# ML estimates for real and hypothetical materials (not simulated directly)

When amorphous Pd89Hf6Mg5 oxide is calculated with ML-r²SCAN+rVV10 (remark: a learned potential made the glass), the Young modulus is 82 GPa.

When a-In$_{2}$O$_{3}$-SnO$_{2}$-SiO$_{2}$ (molar ratio 63.9:24.6:11.5) is calculated with ML-r²SCAN+rVV10 (remark: a learned potential made the glass), the Young modulus is 108 GPa.